Approximate values from a learned model:

At the ML-r²SCAN+rVV10 level, C$_{17}$F$_{21}$IO (P2$_{1}$) shows a hole effective mass m$_{h}$* of 11.6 m_e.

At the ML-r²SCAN+rVV10 level, GeOsSe (Pmn21) shows a hole effective mass m$_{h}$* of 1.06 m_e.

At the ML-r²SCAN level, Ba$_{3}$Sm$_{2}$Co$_{2}$SiGe$_{2}$O$_{18}$ (P$\bar{1}$) shows a hole effective mass m$_{h}$* of 7.1 m_e.

At the ML-r²SCAN+rVV10 level, CsSn2Cl6 (C2/m) shows a hole effective mass m$_{h}$* of 5.5 m_e.

According to ML-r²SCAN+rVV10, Sc$_{4}$Ga$_{2}$Te$_{6}$Se$_{3}$ (P2/c) has a hole effective mass m$_{h}$* of 0.46 m_e.

At the ML-r²SCAN level, Tl$_{3}$Bi(PO$_{4}$)$_{2}$ (P$\bar{3}$m1) shows a hole effective mass m$_{h}$* of 1.98 m_e.

According to ML-r²SCAN+U, BaMn$_{3}$(P$_{2}$O$_{7}$)$_{2}$ (P2$_{1}$/c) has a hole effective mass m$_{h}$* of 19.7 m_e.

At the ML-r²SCAN+U level, Zn$_{2}$SbO$_{3}$ (P$\bar{1}$) shows a hole effective mass m$_{h}$* of 1.27 m_e.

According to ML-r²SCAN+U, AuGaP$_{2}$O$_{7}$ (P2$_{1}$/c) has a hole effective mass m$_{h}$* of 8.7 m_e.

According to ML-r²SCAN+rVV10, Sr$_{3}$OTe$_{2}$ (Pnma) has a hole effective mass m$_{h}$* of 0.96 m_e.

According to ML-r²SCAN, InSnF4 (P-1) has a hole effective mass m$_{h}$* of 1.36 m_e.

According to ML-r²SCAN, CsLi$_{2}$NpO$_{5}$ (Immm) has a hole effective mass m$_{h}$* of 2.86 m_e.